Surrogate-model predictions

Formula & Functional & Remark & Work of separation W_sep [J/m^2] \\
\hline
Ir2Si(001)/Ta2C(01-11) interface & estimated r2SCAN+rVV10 & - & 4.13 \\
P-3m1 CaMg2As2(0001) on R-3m CsICl2(01-12) & estimated r2SCAN+rVV10 & - & 0.54 \\
CuAu(101) on a W5Si3(101) substrate & estimated r2SCAN+rVV10 & this method has passed no lab check, and failed one on pairs that react & 3.16 \\
PtSi(011)/Sb2Te(0001) interface & estimated r2SCAN+rVV10 & - & 0.83 \\
Cr(110)/LaGa2(10-12) interface & estimated r2SCAN+rVV10 & - & 2.73 \\
ZrIr3(111)/AlInN2(010) [wurtzite (10-10)] interface & estimated r2SCAN+rVV10 & this method failed a lab check: work of separation & 2.73 \\
NbAu2(10-10)/SrTe(100) interface & estimated r2SCAN+rVV10 & this method failed a lab check: work of separation & 1.71 \\
P63/mmc AuSn(10-10) on I4/m Ti5Se4(110) & estimated r2SCAN+rVV10 & - & 0.94 \\